Machine-learning estimates, not calculations

We ran ML-estimated HSE06 on a Li_i interstitial beside interstitial Cr in bixbyite In2O3 and found that its binding energy for Cr_i(0) + Li_i(+1) → Cr_i–Li_i(+1) is 0.28 eV.
When an aluminum atom at an interstitial site paired with interstitial carbon in wurtzite AlN [P63mc] is calculated with estimated HSE06, the energy gain upon Al_i(+1) + C_i(0) → Al_i–C_i(+1) is 4.71 eV.
When a complex of In in place of one Mo atom and a Mn interstitial in 2H-MoS2 [P63/mmc] is calculated with estimated HSE06, the pair binding energy for a Fermi level at the conduction band's bottom is 1.17 eV.
When a nearest-neighbor pair of a Na_i interstitial and substitutional La on the Mg sublattice in rock-salt MgO is calculated with surrogate HSE06, the complex binding energy for total charge 0 is 0.06 eV.
We ran estimated HSE06 on the Y_Zr substitutional defect and one Sc atom in place of a host Hf atom side by side in HfZrO4 [Pc] (an ordered alloy) and found that its neutral-state association energy is 0.87 eV.
We ran estimated HSE06 on one Nb atom in place of a host Ca atom immediately neighbouring Na substituting for Ca in CaF2 [Fm-3m] and found that its energy released by the reaction Na_Ca(-1) + Nb_Ca(+1) → Na_Ca–Nb_Ca(0) is 0.48 eV.
We ran ML-HSE06 on the As_O-Ti_Hf complex in m-HfO2 and found that its charge-conserving binding energy for As_O(-1) + Ti_Hf(0) → As_O–Ti_Hf(-1) is 0.8 eV.
We ran ML-estimated HSE06 on a complex of the C-on-O substitution and the V_Ti defect at nearest-neighbour separation in anatase TiO2 [I41/amd] and found that its reaction energy gain for C_O(+4) + v_Ti(-4) → C_O–v_Ti(0) is 3.66 eV.
When a complex of a P_C substitution and interstitial chromium in 4H-SiC [P63mc] is calculated with ML-HSE06, the charge-conserving binding energy for P_C(+1) + Cr_i(+1) → P_C–Cr_i(+2) is -0.42 eV.
When a nearest-neighbor pair of a Ga atom occupying an As site and Ba replacing a Ga atom in zinc-blende GaAs is calculated with surrogate HSE06, the neutral binding energy is 1 eV.
We ran surrogate HSE06 on N on Si's site next to interstitial Fe in silicon and found that its pair binding energy at total charge -1 is 1.14 eV.
We ran estimated HSE06 on Fe on Ga's site next to Fe on Ga's site in beta-Ga2O3 and found that its binding energy (Fermi level at the conduction band's bottom) is -0.33 eV.
We ran surrogate HSE06 on one Zr atom in place of a host Y atom as a nearest neighbour of Cd occupying one Y site in bixbyite Y2O3 and found that its binding energy (positive if they attract) (between neutral defects) is 4.59 eV.
When In on the Ga site next to a Na atom occupying a Ga site in hexagonal GaN is calculated with surrogate HSE06, the binding energy (positive if they attract) (between neutral defects) is 0.04 eV.
We ran surrogate HSE06 on C on N's site next to Sn on Si's site in beta-Si3N4 and found that its fixed-charge binding energy (q = -1) is 0.16 eV.
When As on Si's site next to interstitial Cr in α-quartz SiO2 [P3221] is calculated with ML-HSE06, the binding energy evaluated at the valence band's top is -2.12 eV.
When the Ta_Hf-W_Hf pair in hafnon, HfSiO4 is calculated with estimated HSE06, the energy lowering upon pairing, Ta_Hf(-2) + W_Hf(-3) → Ta_Hf–W_Hf(-5) is -0.49 eV.
When the As_In-C_P complex in zinc-blende InP [F-43m] is calculated with ML-predicted HSE06, the binding energy when E_F lies at the conduction band's bottom is 0.28 eV.
When a vacancy of O next to interstitial Li in α-Al2O3 [R-3c] is calculated with ML-predicted HSE06, the binding energy for E_F pinned at mid-gap is 1.02 eV.
We ran ML-estimated HSE06 on the first-neighbour pair formed by substitutional Nb on the Zn site and substitutional Ti on the In site in crystalline InGaZnO4, with Ga and Zn ordered in rows and found that its binding energy of the complex formed via Nb_Zn(+1) + Ti_In(+1) → Nb_Zn–Ti_In(+2) is -0.17 eV.
When Re in place of one Al atom paired with an Al vacancy in zinc-blende AlAs is calculated with ML-predicted HSE06, the binding energy of the complex formed via Re_Al(0) + v_Al(-2) → Re_Al–v_Al(-2) is 0.89 eV.
When Re replacing a C atom next to Sb replacing a C atom in diamond is calculated with ML-predicted HSE06, the binding energy (positive if they attract) (Re_C(-1) + Sb_C(+1) → Re_C–Sb_C(0)) is 2.29 eV.
We ran surrogate HSE06 on P at a site normally held by Se in the first coordination shell of P at a site normally held by Se in bulk 2H-WSe2 and found that its charge-conserving binding energy for P_Se(-1) + P_Se(-1) → P_Se–P_Se(-2) is -0.25 eV.
When the nearest-neighbour configuration of a single Sc atom replacing Be and a vacancy on the Be sublattice in wurtzite BeO [P63mc] is calculated with estimated HSE06, the complex binding energy with E_F at mid-gap is 1.89 eV.